Estimated by a model fitted to DFT

Calculations on P-421c Pd4Se(110) on Fm-3m ThN(100) with ML-predicted r2SCAN+rVV10 yield a W_sep of 3.6 J/m^2.
With ML-predicted r2SCAN+rVV10, we obtain for a film of cubic CoSi2(110) on cubic LaNi2(110) a W_sep of 3.71 J/m^2.
With ML-predicted r2SCAN+rVV10, we obtain for F-43m ThNiSn(110) on F-43m TiPtGe(110) a W_sep of 2.66 J/m^2.
With ML-predicted r2SCAN+rVV10, we obtain for a film of trigonal MgO2H2(0001) on rhombohedral MgPSe3(0001) a W_sep of 0.21 J/m^2.
With ML-predicted r2SCAN+rVV10, we obtain for a film of B2 PrMg(100) on orthorhombic BaI2(100) (remark: this method failed a lab check: work of separation) a W_sep of 0.74 J/m^2.
With ML-predicted r2SCAN+rVV10, we obtain for a film of CsCl-type YbIn(111) on trigonal Ti3O(0001) a W_sep of 2.86 J/m^2.
Calculations on a film of orthorhombic Ba2ZnAs2(010) on cubic PbS(100) with ML-predicted r2SCAN+rVV10 yield a W_sep of 0.66 J/m^2.